Output of a DFT surrogate for known or invented materials (not simulated directly):

When CsAgRuCl6 [P212121] is calculated with ML-r2SCAN+rVV10, the hole eff. mass is 7.6 m_e.
We ran ML-r2SCAN+rVV10 on ordered Cd₀.₂₅Zn₀.₇₅Se [P-4m2] and found that its hole eff. mass is 0.71 m_e.